Approximate values: calculated results with some random noise added.

If you need the segregation energy (from the interior of Ge) for B in place of Ge at the interface of GaAs on Ge(110) (1.46×10¹⁴ per cm²), approximate r²SCAN gives about 0.0 eV.
Going by approximate r²SCAN, the migration barrier (within the (0 0 1) plane) for He diffusing interstitially in hexagonal BN (P63/mmc, net charge 0) should be about 0.12 eV.
Approximate HSE06 + SOC puts the segregation energy from the bulk for Ga for Si in the film (site 1, with 4 Ti and 3 Si as neighbours) at a contact of amorphous Ti0.50Si0.50 on Si, sample 3 at -1.32 eV.
Next is the (Ca_Y–F_O) defect complex in bixbyite Y2O3, where approximate r²SCAN puts the lowest energy found relative to the nearest pair (charge 0, 4.19 Å apart) at about 0.23 eV.
For Mg in place of Ga or In at the interface of In0.25Ga0.75As on GaAs(001) (1.56×10¹⁴ per cm²), the energy relative to the main interface site (in place of In, in the second atomic layer of In0.25Ga0.75As) expected from approximate r²SCAN is about 0.2 eV.
The unrelaxed work of separation for the Ni3Ir–amorphous HfSiO4 interface (remark: a learned potential made the glass), according to approximate r²SCAN, is about 0.39 J/m².
Estimated unrelaxed work of separation for crystalline Tc on amorphous HfO2 (remark: a learned potential made the glass) (approximate r²SCAN): about 2.4 J/m².
Approximate r²SCAN+rVV10 with HSE06 band edges | 1L-In2Se3-oct/1L-phosphorene (remark: unreliable, as it has next to no gap; this method failed a lab check: barrier for holes) | hole barrier from the lower sheet into the upper | 0.3 eV
Result for the (Li_Ga–Mg_Ga) defect complex in α-GaN, approximate HSE06 level, transition level below conduction band (-2/-3): about 1.28 eV.
For S diffusing interstitially in zinc-blende AlAs (F-43m, doubly negative), the migration barrier (in all three dimensions) at the approximate r²SCAN level of theory is 1.8 eV.
